Compound	Space group	System	Functional	Remark	Result
tetragonal Zr₂Ru₄GaP₃	No. 115	-	ML-r2SCAN meta-GGA	-	bulk modulus 213 GPa
orthorhombic FeSc₃O₆	No. 54	-	ML-r²SCAN+U and HSE06	-	electronic permittivity 4.35
tetragonal AgAuF₄	No. 140	point defect O_{F}, defect formation energy minimized over growth conditions	ML-r²SCAN with HSE06 band edges	further charges may be stable	formation energy with Fermi level in mid gap 1.35 eV
P63mc InN(11-20) on Fm-3m NaBr(100)	-	-	ML-r²SCAN+rVV10 with HSE06 band edges	-	valence offset (film less substrate) 1.77 eV
CaSi on GaAs(110)	-	-	ML-r2SCAN meta-GGA	-	interface energy -0.55 J/m²
Rb2Ni3O4	Ibam	-	ML-r2SCAN meta-GGA	-	bulk modulus 62 GPa
strontium hafnate/BaₓPb₁₋ₓHfO₃ (x = 0.5) heterojunction, coherently strained to (001)-oriented SrHf₀.₅Sn₀.₅O₃	-	-	an ML model of a dielectric-dependent hybrid + SOC	this method failed a lab check	electron barrier from the first layer into the second -1.22 eV
indium phosphide/In₀.₂₅Ga₀.₇₅As₀.₃₇₅Sb₀.₆₂₅ heterojunction, coherently strained to (001)-oriented InP	-	-	ML-HSE06 + SOC	this method failed a lab check	hole barrier from the first layer into the second -1.05 eV
CrPr2N3	Immm	-	ML-r2SCAN meta-GGA	4f levels left out	predicted band gap 0.00 eV
rhombohedral Ca₄RhAu₃ (10-14)	No. 166	-	ML-r2SCAN meta-GGA	-	work function 2.82 eV
gadolinium tantalate (001) (P2/c) on top of antimony trisulfide (100) (Pnma)	-	-	ML-r²SCAN+rVV10 with HSE06 band edges	4f levels left out	valence offset (film less substrate) -2.48 eV
hexagonal AlSi₃N₅	No. 173	-	ML-r²SCAN+rVV10	-	hole mass 1.89 m_e
monoclinic Ba₂Ag₂GeSe₄S₆ (100)	No. 5	-	ML-r²SCAN+rVV10	-	surface energy 0.39 J/m²
YSnSbO6	P2/c	-	ML-r2SCAN meta-GGA	-	formation energy -2.36 eV per atom
cubic Ba₂Ru₃O₉	No. 197	-	ML-r2SCAN meta-GGA	-	shear modulus 48.6 GPa
monolayer arsenene on NiSi2(111)	-	-	ML-r²SCAN+rVV10 with HSE06 band edges	this method failed a lab check	electron barrier 0.75 eV